According to ML-r2SCAN meta-GGA, Li2SrCd2Ge2 (space group #25) has a longitudinal sound velocity of 4.14 km/s.
At the ML-r2SCAN meta-GGA level, Ba2AlTaO6 (space group Fm-3m) shows a longitudinal sound velocity of 6.48 km/s.
According to ML-r2SCAN meta-GGA, TaNiCuAl (space group F-43m) has a longitudinal sound velocity of 5.26 km/s.
According to ML-r2SCAN meta-GGA, Mg2Zr2Nb3Fe3Ru3Pt15 (space group #107) has a longitudinal sound velocity of 4.92 km/s.
At the ML-r2SCAN meta-GGA level, Li2Ca5O8 (space group C2/m) shows a longitudinal sound velocity of 7.57 km/s.
At the ML-r2SCAN meta-GGA level, Sc4Pd3Zn (space group #123) shows a longitudinal sound velocity of 5.05 km/s.
At the ML-r2SCAN meta-GGA level, NaPt5Be4 (space group #47) shows a longitudinal sound velocity of 4.26 km/s.
According to ML-r2SCAN meta-GGA, CaGe2O5 (space group #64) has a longitudinal sound velocity of 6.78 km/s.
At the ML-r2SCAN meta-GGA level, Pd3Si2 (space group #85) shows a longitudinal sound velocity of 5.32 km/s.
At the ML-r2SCAN meta-GGA level, FeCo3Ge2 (space group P-3m1) shows a longitudinal sound velocity of 5.78 km/s.
At the ML-r2SCAN meta-GGA level, MoPd3Pt4 (space group #139) shows a longitudinal sound velocity of 4.64 km/s.
At the ML-r²SCAN+rVV10 level, TlOF (space group P3m1) shows a longitudinal sound velocity of 3.70 km/s.
At the ML-r2SCAN meta-GGA level, Cr2LaMgS4 (space group #10) shows a longitudinal sound velocity of 5.51 km/s.
According to ML-r²SCAN+U, NiFe10O16 (space group #20) has a longitudinal sound velocity of 7.67 km/s.
At the ML-r²SCAN+rVV10 level, C4H8N2S3 (space group #4) shows a longitudinal sound velocity of 3.56 km/s.
According to ML-r2SCAN meta-GGA, Sn3Pb2S2 (space group #166) has a longitudinal sound velocity of 3.00 km/s.
At the ML-r2SCAN meta-GGA level, CaGeWO6 (space group #149) shows a longitudinal sound velocity of 5.70 km/s.
At the ML-r2SCAN meta-GGA level, La2Mg2Al3B15 (space group #164) shows a longitudinal sound velocity of 8.86 km/s.
At the ML-r2SCAN meta-GGA level, YAsF6 (space group #148) shows a longitudinal sound velocity of 2.58 km/s.
According to ML-r2SCAN meta-GGA, CaLaF4 (space group C2/m) has a longitudinal sound velocity of 5.27 km/s.
According to ML-r2SCAN meta-GGA, Y2Be10Ni2Pd13Pt4 (space group #146) has a longitudinal sound velocity of 4.93 km/s.
According to ML-r2SCAN meta-GGA, CoCRuH2S2 (space group #19) has a longitudinal sound velocity of 5.54 km/s.
According to ML-r2SCAN meta-GGA, Hf5Ge3 (space group #140) has a longitudinal sound velocity of 4.43 km/s.
At the ML-r2SCAN meta-GGA level, K2HfO3 (space group P63/mcm) shows a longitudinal sound velocity of 5.29 km/s.